Learned estimates of DFT results

- monoclinic anhydrous magnesium perchlorate (Mg(ClO₄)₂) (P2₁/c): ML-HSE06 estimated Eg^SOC 7.85 eV
- tetragonal NiRb₂O₂ (I4/mmm): ML-r2SCAN+U+rVV10 shifted to the HSE06 gap RI (long-wavelength limit) 1.73
- K2HgO2 (I4/mmm), Hg on K's site, in the growth that favours it most: ML-r2SCAN with HSE06 band edges (remark: further charges may be stable) E_form at the VBM (q = -1) 4.08 eV
- Rb3Zr2Br9 (P63/mmc): ML-r2SCAN+rVV10 shifted to the HSE06 gap Δn(589 nm) 0.30
- BaNa6Yb2Cu2F21 (Amm2): ML-r²SCAN imaginary part of the interband dielectric function at 3 eV 0.453
- orthorhombic In₄CuLa (Cmcm): ML-r²SCAN lowest bare plasma energy over all polarisations 3.73 eV
- tetragonal Ga₅Pd₄Ir (P4/mmm): ML-r²SCAN reflectivity at 650 nm 58.0 %
- tetragonal GaAu₂Ti₃ (P4/mmm): ML-r²SCAN E_coh 4.44 eV per atom
- Ca4Y6In2Pt2N3 (P21/m): ML-r²SCAN ρ_calc 5.81 g/cm³
- monoclinic Ag₃CuTiNa₂BaF₁₅ (P2₁/c): ML-r²SCAN elastic stiffness constant C12 38 GPa
- monoclinic Zn₂Ag₂SiO₅ (P2₁/c): ML-r2SCAN shifted to the HSE06 gap refractive index at 589 nm 2.02
- (001) monoclinic V₄CuMgO₁₂ surface (C2/c), from the bulk band edges: ML-HSE06 electron affinity χ 5.34 eV
- tetragonal Pd₉Y₂Ce (P4/mmm): ML-r²SCAN lowest plasmon energy 9.4 eV
- orthorhombic ordered Ga₀.₂In₀.₈P (Cmc2₁): ML-r²SCAN ρ_calc 4.63 g/cm³
- tetragonal AgIn₄Ce₃N₃ (P4̄m2): ML-r²SCAN net magnetic moment μ 0.001 μ_B/atom
- rhombohedral La₂Ca₆ON (R3): ML-r²SCAN TD 250 K